Output of a DFT surrogate for possibly hypothetical materials (not calculations)

ML-r2SCAN+rVV10 with HSE06 band edges predicts that Al(111) deposited on rhombohedral perovskite-structured LaAlO3(10−10) has an electron barrier of 1.26 eV.
ML-r2SCAN+rVV10 with HSE06 band edges gives orthorhombic RuB2(001) on a BaZrSe3(100) [Pm-3m] substrate (remark: this method failed a lab check) an electron barrier of -0.21 eV.
ML-r2SCAN gives the (101) surface plane of FeGa (Pnma, no. 62) a surface energy of 1.38 J/m².
ML-r2SCAN+rVV10 with HSE06 band edges predicts that the In(101)/single-layer GeSe contact (remark: this method failed a lab check) has an electron barrier of 0.72 eV.
ML-r2SCAN predicts that the (011) surface plane of Hf2N (Pnnm, no. 58) has a surface energy of 2.46 J/m².
ML-r2SCAN+rVV10 predicts that W(100) [Pm-3n] on top of orthorhombic Ag2SiO3(001) (remark: this method failed a lab check) has a work of separation of 3.44 J/m².
ML-r2SCAN predicts that Ba3Ga2N4 (Pnna, no. 52) has a mean linear thermal expansion at 300 K of 11.6 ppm/K.
ML-r2SCAN predicts that the (11-21) surface plane of ScReGe (P-62m, no. 189) has a surface energy of 1.82 J/m².
ML-r2SCAN gives an AuIn2/6H-SiC(0001) stack an interface energy of 1.92 J/m².
ML-r2SCAN+rVV10 gives AuBTe2 (I-42m, no. 121) a shear modulus of 23.8 GPa.
ML-r2SCAN+rVV10 predicts that BiBrCl2 (Cm, no. 8) has an electron effective mass of 0.72 electron masses.
ML-r2SCAN with HSE06's shift gives non-crystalline W0.57Mg0.29Ta0.14O2.35 (remark: a learned potential made the glass; this method failed a lab check) an estimated Tauc gap of 4.34 eV.